compound, method, remark, result
a-Te57Ge19Ga14Sb10, ML-r2SCAN+D3, a learned potential made the glass, E_form -0.07 eV/atom
amorphous SiO2/HfO2 stack with an oxide layer whose cations are 75% boron and 25% magnesium, ML-r2SCAN, a learned potential made the glass; this method failed a lab check; the HfO2 is largely crystalline, ΔVt -0.269 V